Estimated by a model fitted to DFT

Crystal; Functional; Remark; Result
F-43m TiCoSb(110) on Pnma SrY2O4(001); estimated r2SCAN+rVV10; -; work of separation per unit area 1.48 J m⁻²
P4/mmm MnPt(101) on P6/mmm ScB2(0001); estimated r2SCAN+rVV10; -; work of separation per unit area 4.61 J m⁻²
Fm-3m LaH2(111) on P-3m1 Mg3Sb2(0001); estimated r2SCAN+rVV10; this method failed a lab check: work of separation; work of separation per unit area 1.22 J m⁻²
film of rhombohedral AgScO2(0001) on rhombohedral Ge4As2Te7(0001); estimated r2SCAN+rVV10; -; work of separation per unit area 1.08 J m⁻²
film of tetragonal yttrium disilicide (001) on monoclinic Pt3Si(11-1); estimated r2SCAN+rVV10; -; work of separation per unit area 3.65 J m⁻²
film of tetragonal barium orthostannate (001) on cubic cadmium telluride (100); estimated r2SCAN+rVV10; -; work of separation per unit area 0.48 J m⁻²
Cmcm Pd3S(111) on Fm-3m ZrN(100); estimated r2SCAN+rVV10; -; work of separation per unit area 2.77 J m⁻²
film of tetragonal BaNb7O9(001) on cubic vanadium dihydride (110); estimated r2SCAN+rVV10; -; work of separation per unit area 1.78 J m⁻²
film of cubic yttrium phosphide (100) on cubic PrCd(111); estimated r2SCAN+rVV10; -; work of separation per unit area 1.22 J m⁻²
film of rhombohedral PdCoO2(0001) on trigonal germanium dioxide (10-10); estimated r2SCAN+rVV10; this method failed a lab check: work of separation; work of separation per unit area 3.84 J m⁻²
Pm-3m CoAl(110) on R-3m Ca2PI(10-14); estimated r2SCAN+rVV10; this method failed a lab check: work of separation; work of separation per unit area 1.14 J m⁻²
film of cubic copper(111) on cubic boron nitride (111)B; estimated r2SCAN+rVV10; this method failed a lab check: work of separation; work of separation per unit area 2.12 J m⁻²
film of cubic Nb3Te(100) on hexagonal zirconium diboride (11-20); estimated r2SCAN+rVV10; -; work of separation per unit area 4.53 J m⁻²
film of tetragonal CoPt(100) on tetragonal indium(001); estimated r2SCAN+rVV10; -; work of separation per unit area 2.84 J m⁻²
indium(101)/dinickel boride (112) stack; estimated r2SCAN+rVV10; this method has passed no lab check, and failed one on pairs that react; interface separation energy 2.63 J m⁻²
film of orthorhombic barium titanate (100) on orthorhombic RbO(001); estimated r2SCAN+rVV10; -; work of separation per unit area 0.66 J m⁻²